Approximate values from a learned model for materials that may not exist (not simulated directly).

We ran ML-r2SCAN+rVV10 shifted to the HSE06 gap on cubic BiRaTlTeO6 in F-43m, No. 216 and found that its efficiency of an ideal solar cell 0.5 μm thick by direct absorption is 2.8 %.

When monoclinic Al2LuGdS6 in P2_1/m, No. 11 is calculated with ML-r2SCAN+rVV10 shifted to the HSE06 gap, the efficiency of an ideal solar cell 0.5 μm thick by direct absorption is 2.1 %.